Estimated by a model fitted to DFT

{"formula": "K(110) on InTaO4(010) (wolframite structure)", "xc": "estimated r2SCAN+rVV10", "remark": "this method failed a lab check: a work of adhesion's change between two substrates", "reversible work per unit area to separate the interface into two free surfaces [J/m²]": 1.25}